Estimated by a model fitted to DFT

## zinc-blende GaAs, interstitial Be atom in the first coordination shell of the F-on-As substitution
estimated HSE06 results
remark: shallow levels aren't counted
transition level above valence band (+2/0): 0.56 eV

## polar orthorhombic HfO2, complex of Ti on the Hf site and a Be_i interstitial
ML-estimated HSE06 results
remark: shallow levels aren't counted
E(-2/-4) − E_VBM: 5.77 eV

## bixbyite In2O3, I on O's site next to Mo on In's site
estimated HSE06 results
remark: shallow levels aren't counted
thermodynamic charge transition level (+2/+1) from the valence band: 2.57 eV

## Si2N2O (space group Cmc21), 1NN complex of a single P atom replacing O with Y occupying one Si site
ML-HSE06 results
remark: shallow levels aren't counted
position of the +3/+2 level above the VBM: 0.91 eV

## hexagonal La2O3, one C atom in place of a host O atom adjacent to Y occupying one La site
surrogate HSE06 results
remark: shallow levels aren't counted
ε(+2/0) referenced to the valence band edge: 3.08 eV

## fluorite CeO2, nearest-neighbour pair of one Cu atom in an interstitial position and Si on the Ce sublattice
ML-estimated HSE06 results
remark: shallow levels aren't counted
+2/+1 ionization level above the VBM: 1.94 eV

## w-AlN, Re substituting for Al and the V_N defect side by side
surrogate HSE06 results
remark: shallow levels aren't counted
transition level above valence band (+3/+2): 1.15 eV

## β-Ga2O3, 1NN complex of Cr at an interstitial site with an extra O atom between lattice sites
ML-estimated HSE06 results
remark: shallow levels aren't counted
transition level for 0/-1 relative to the VBM: 3.68 eV

## α-SnO (space group P4/nmm), Ga on Sn's site next to Mn on Sn's site
ML-estimated HSE06 results
remark: shallow levels aren't counted
E(0/-1) − E_VBM: 0.51 eV

## 4H-SiC, complex of a single Cl atom replacing C and one Sb atom in place of a host Si atom at nearest-neighbour separation
ML-predicted HSE06 results
remark: shallow levels aren't counted
(0/-1) level measured from the valence band maximum: 3.07 eV

## α-quartz SiO2 (space group P3221), P on the O sublattice and the Li interstitial on neighbouring sites
ML-estimated HSE06 results
remark: shallow levels aren't counted
thermodynamic charge transition level (+3/+2) from the valence band: 0.48 eV

## α-Al2O3 (space group R-3c), Lu on Al's site next to interstitial Be
ML-estimated HSE06 results
remark: shallow levels aren't counted
ε(+2/0) − E_V: 5.71 eV